Q: What does ML-r²SCAN shifted to the HSE06 gap give for FrSbH4 in Cmcm?
A: The Abbe no. is 8.7.

Task: estimate the ML-r²SCAN+rVV10 shifted to the HSE06 gap result for HITeTh in R3m.
Answer: Abbe no. 8.0

Q: What does ML-r²SCAN shifted to the HSE06 gap give for Cu6NpO6 in R-3m?
A: The Abbe no. is 7.5.

Q: What does ML-r²SCAN+rVV10 shifted to the HSE06 gap give for Al2ClISe2 in Cm?
A: The Abbe no. is 21.9.

Q: What does ML-r²SCAN shifted to the HSE06 gap give for MgGa2GeO6 in Imma?
A: The Abbe no. is 46.5.

Q: What does ML-r²SCAN+U shifted to the HSE06 gap give for Fe3O12Sb2Ta in Cmmm?
A: The Abbe no. is 19.5.

Task: estimate the ML-r²SCAN shifted to the HSE06 gap result for Ag3F7Pt in Cm.
Answer: Abbe no. 14.8

Q: What does ML-r²SCAN+U shifted to the HSE06 gap give for KLiMn2F6 in R3?
A: The Abbe no. is 76.